ML estimates for known or invented materials (not calculations):

ML-r2SCAN+rVV10 gives a film of BN(110) (F-43m) on Ru(10-11) (P6_3/mmc) (remark: this method failed a lab check) a work of separation of 2.8 J/m². ML-r2SCAN+rVV10 predicts that a film of NdBO3(011) (Pnma) on MgSe(100) (Fm-3m) (remark: this method failed a lab check) has a work of separation of 0.8 J/m². ML-r2SCAN+rVV10 gives a film of LuN(100) (Fm-3m) on BP(110) (F-43m) (remark: this method failed a lab check) a work of separation of 0.7 J/m². ML-r2SCAN+rVV10 predicts that P-3m1 Hf2N2S(0001) on Ia-3d Tm3Al5O12(110) (remark: this method failed a lab check) has a work of separation of 2.0 J/m². ML-r2SCAN+rVV10 gives a film of Bi4Se3(0001) (R-3m) on SnO2(100) (P4_2/mnm), coincidence cell 2 (remark: this method failed a lab check) a work of separation of 0.4 J/m². ML-r2SCAN+rVV10 gives Fm-3m Ir(100) on P63/mmc Ru(10-11), fit 3 (remark: this method failed a lab check) a work of separation of 6.5 J/m². ML-r2SCAN+rVV10 predicts that a film of LiF(100) (Fm-3m) on Ti5Se4(110) (I4/m) (remark: this method failed a lab check) has a work of separation of 0.4 J/m². ML-r2SCAN+rVV10 gives Pnma CaZrO3(010) on P-3m1 SrZn2P2(0001) (remark: this method failed a lab check) a work of separation of 1.2 J/m². ML-r2SCAN+rVV10 gives P-31m BaSb2O6(10-12) on P63/mmc ScAl3C3(10-14), fit 2 (remark: this method failed a lab check) a work of separation of 2.7 J/m². ML-r2SCAN+rVV10 gives a film of Ni3P(110) (I-4) on Al2O3(100) (C2/m) (remark: this method failed a lab check) a work of separation of 0.7 J/m². ML-r2SCAN+rVV10 predicts that P4/nmm Ba2OTe(001) on P-3m1 Rb2PtC2(10-10) (remark: this method failed a lab check) has a work of separation of 0.2 J/m². ML-r2SCAN+rVV10 predicts that a film of Nb3Pt(110) (Pm-3n) on SrZrO3(001) (Pnma) (remark: this method failed a lab check) has a work of separation of 2.4 J/m². ML-r2SCAN+rVV10 predicts that P-6m2 MoP(10-10) on Fm-3m Al(100) (remark: this method failed a lab check) has a work of separation of 2.3 J/m². ML-r2SCAN+rVV10 predicts that a film of Hf5Al3N(10-10) (P6_3/mcm) on ZrSi2(021) (Cmcm) (remark: this method failed a lab check) has a work of separation of 3.1 J/m². ML-r2SCAN+rVV10 predicts that a film of Cu(100) (Fm-3m) on Cu2CdSnS4(001) (I-42m) (remark: this method failed a lab check) has a work of separation of 1.4 J/m². ML-r2SCAN+rVV10 predicts that a film of GaP(110) (F-43m) on TaIrTe4(001) (Pmn2_1) (remark: this method failed a lab check) has a work of separation of 0.3 J/m². ML-r2SCAN+rVV10 predicts that a film of TiSi2(001) (Fddd) on V2MoO8(010) (Cmm2) (remark: this method failed a lab check) has a work of separation of 2.8 J/m². ML-r2SCAN+rVV10 predicts that Fm-3m Pt(111) on Pnma Pt2Ge3(100) (remark: this method failed a lab check) has a work of separation of 3.4 J/m². ML-r2SCAN+rVV10 predicts that a film of RbHoS2(0001) (R-3m) on AlSb(110) (F-43m) (remark: this method failed a lab check) has a work of separation of 0.2 J/m². ML-r2SCAN+rVV10 predicts that a film of CaO2(001) (I4/mmm) on Ge(110) (Fd-3m), coincidence cell 2 (remark: this method failed a lab check) has a work of separation of 1.8 J/m². ML-r2SCAN+rVV10 gives a film of CuAlO2(10-10) (P6_3/mmc) on MoO3(100) (Pnma) (remark: this method failed a lab check) a work of separation of 0.5 J/m². ML-r2SCAN+rVV10 predicts that a film of Ge(100) (Fd-3m) on SiC(110) (F-43m) (remark: this method failed a lab check) has a work of separation of 2.3 J/m². ML-r2SCAN+rVV10 predicts that a film of NbP(001) (I4_1md) on TiSi2(010) (Cmcm) (remark: this method failed a lab check) has a work of separation of 4.5 J/m². ML-r2SCAN+rVV10 gives a film of Pd2B(010) (Pnnm) on SiC2N4(110) (Pn-3m) (remark: this method failed a lab check) a work of separation of 0.6 J/m².